crystal	symmetry	system	method	remark	result
SiSe	Pnma, no. 62	(100) face	ML-r2SCAN+rVV10	-	E_surf 0.20 J m-2
Ti₅S₈	C2/m, no. 12	(001) face	ML-r2SCAN meta-GGA	-	E_ads(H) from r2SCAN 0.11 eV
AlSb₀.₄₃₇₅As₀.₅₆₂₅/Ga₀.₁₂₅In₀.₈₇₅P heterostructure, pseudomorphic on GaP(001)	-	-	ML-HSE06 + SOC	this method failed a lab check	valence band offset ΔE_v (positive if lower in In₀.₈₇₅Ga₀.₁₂₅P) 0.56 eV
Ba₂RhPaO₆	Fm-3m, no. 225	-	ML-r2SCAN meta-GGA	-	formation energy from the elements -2.93 eV/atom
CrRhPt₄	P2/m, no. 10	-	ML-HSE06 hybrid DFT	-	estimated bandgap 0.00 eV
amorphous Zr54Cu46 oxide	-	-	ML-r2SCAN meta-GGA	a learned potential made the glass	ε_s 20.7
In₄Te₃(010) (Pnnm) on a SiO₂(10-10) (P3₂21) substrate	-	-	ML-r2SCAN+rVV10 with HSE06 band edges	-	valence band offset ΔE_v (positive if lower in SiO₂) 4.49 eV
half-Heusler DyNiSb	-	temperature: 300	ML-r2SCAN meta-GGA	-	average LTC at room temperature excluding isotope scattering, from r2SCAN Boltzmann transport calculations 9.4 W/(m K)
MgZnS2	Pmn21	S on Mg's site	ML-r2SCAN+rVV10 with HSE06 band edges	further charges may be stable	(+/0) level relative to the valence band maximum 0.89 eV
Li8Al2S7	P-1	-	ML-r2SCAN+rVV10	without LO-TO splitting	highest phonon wavenumber at q = 0 (without LO–TO splitting) 535 1/cm
Pb₂MgSi₂O₇	P-42₁m, no. 113	-	ML-r2SCAN meta-GGA	-	estimated bandgap 3.72 eV
MnMgGa	Imma, no. 74	(211) face	ML-r2SCAN meta-GGA	-	E_surf 1.09 J m-2
a-SnO₂ in contact with SiGe	-	-	ML-r2SCAN with hybrid band edges	a learned potential made the glass; this method failed a lab check	conduction band offset ΔE_c (positive if lower in SiGe) -1.25 eV
MgScTi₆N₈	Fm-3m, no. 225	-	ML-r2SCAN+rVV10	-	estimated bandgap 0.00 eV
Zr2Ni4ZnAl	P4mm	-	ML-r2SCAN meta-GGA	-	estimated bandgap 0.00 eV
monolayer BiOCl on TaN(100)	-	-	ML-r2SCAN+rVV10	-	ideal work of separation (unrelaxed) 1.20 J m-2